Machine-learning estimates, not calculations

Task: estimate the ML-r2SCAN+rVV10 result for F-43m TiNiSn(110) on P4/nmm NdOCl(001).
Answer: work of separation 0.62 J/m²

Task: estimate the ML-r2SCAN+rVV10 result for Pm-3m NdCd(111) on P212121 BaSiO3(001) (remark: this method failed a lab check: work of separation).
Answer: work of separation 1.07 J/m²

Task: estimate the ML-r2SCAN+rVV10 result for In(101) (I4/mmm) on top of Zr3Al3C5(0001) (P63/mmc).
Answer: work of separation 1.78 J/m²

Q: What does ML-r2SCAN+rVV10 give for Mo3Te4(10-11) (R-3) on top of ScAlCO(01-12) (R-3m) (remark: this method failed a lab check: work of separation)?
A: The work of separation is 0.64 J/m².

Task: estimate the ML-r2SCAN+rVV10 result for WN(0001) (P-6m2) on top of Co2MnGe(110) (Fm-3m).
Answer: work of separation 5.35 J/m²

Q: What does ML-r2SCAN+rVV10 give for PrMg(110) (Pm-3m) on top of Cs2O(10-14) (R-3m) (remark: this method failed a lab check: work of separation)?
A: The work of separation is 0.74 J/m².

Q: What does ML-r2SCAN+rVV10 give for Ti8C5(01-15) (R-3m) on top of Ag3Sn(100) (Pmmn)?
A: The work of separation is 2.69 J/m².

Task: estimate the ML-r2SCAN+rVV10 result for P6/mmm YGa2(0001) on P63/mmc CuS(0001).
Answer: work of separation 3.98 J/m²